A machine-learned model estimated all of the following values to approximate the stated functional; they are not calculations or measurements. Some random noise has been added.

The total association energy (energy released when the vacancy and all dopants come together, all species neutral) that ML-HSE06 assigns to a dopant-vacancy complex of composition Mg2ZnV in α-germanium is 3.21 eV.
System: Hᵢ–Al(Ge) in zinc-blende Si₀.₅Ge₀.₅ (F-43m, cubic, an ordered alloy); functional: ML-HSE06; E_bind (neutral pair from neutral constituents, isolated defects minus complex): 1.6 eV.
Result for Cd on Si's site next to Hf on Si's site in diamond cubic Si (Fd-3m), ML-HSE06 level, pairing energy for neutral defects (positive if bound): 1.20 eV.
Method: ML-HSE06; property: binding energy Eb (neutral pair from neutral constituents, > 0 is attractive); structure: Br on Si's site next to Fe on Ge's site in zinc-blende SiGe (F-43m, an ordered alloy); value: 2.35 eV.
If you need the incremental interstitial binding energy for the defect in diamond-cubic Ge (Fd-3m) made by adding the Al interstitial to a monovacancy with four Zn substituted in its first shell (remark: all defects neutral), ML-HSE06 gives 3.0 eV.
For the vacancy-dopant cluster C2SiV in diamond-cubic Ge (#227) (remark: all defects neutral), the total cluster binding energy at the ML-HSE06 level of theory is 0.4 eV.
For reference, the ML-HSE06 binding energy (positive if they attract) (between neutral defects) for the (Ni_Si–Re_Ge) defect complex in zinc-blende SiGe (alloy in an ordered configuration) is 0.75 eV.
What does ML-HSE06 give for the binding energy (positive if they attract) (between neutral defects) of the complex formed by a Cr interstitial defect and a substitutional Ni impurity (Cr_{i}–Ni_{Ge}) in α-germanium? 1.9 eV.
The interstitial binding energy (relative to the existing neutral cluster and a distant neutral interstitial, positive if bound) that ML-HSE06 assigns to vanadium at an interstitial site bound to a vacancy with two Zn on neighbouring lattice sites in Si is 2.4 eV.
ML-HSE06 puts the interstitial trapping energy for the dopant-decorated vacancy Bi3V in silicon after capturing a single Fe interstitial (remark: all defects neutral) at 1.6 eV.
The entry for substitutional iron neighboring substitutional tantalum (Fe_Si–Ta_Si) in silicon-I records the ML-HSE06 binding energy (positive if they attract) (between neutral defects) as 2.2 eV.
Modelling the Na interstitial adjacent to substitutional Pt in diamond cubic elemental silicon (Fd-3m, No. 227) with ML-HSE06, one finds that the association energy for neutral pair from neutral constituents (positive if bound) is about 1.3 eV.
For the pairing energy (neutral defects, energy cost of separating the pair) of C on Ge's site next to interstitial Ru in diamond-cubic Ge (Fd-3m), ML-HSE06 yields 0.7 eV.
For reference, the ML-HSE06 E_bind (positive if bound) for neutral pair from neutral constituents for interstitial Au next to a substitutional O impurity at the Si site in zinc-blende Si0.5Ge0.5 (an ordered alloy) is about 2.1 eV.
For the trapping energy (energy released when the neutral cluster binds one more neutral interstitial) for a cluster of one In substituted next to a vacancy in Si with Ag at an interstitial site attached, the ML-HSE06 value is about 3.91 eV.
[ML-HSE06] The Eb (energy cost of separating the pair) for neutral defects for Br on Ge's site next to Zr on Ge's site in diamond-cubic Ge (Fd-3m) is 2.7 eV.
The ML-HSE06 value of the binding energy of the complex (isolated defects minus complex) for neutral pair from neutral constituents for a complex of an interstitial boron atom and substitutional bromine on the germanium site in zinc-blende SiGe (ordered alloy phase) is 3.6 eV.
As for Au on Ge's site next to interstitial Pt in zinc-blende SiGe (F-43m, an ordered alloy), the E_bind (neutral defects, isolated defects minus complex) with ML-HSE06 comes out at about 1.0 eV.
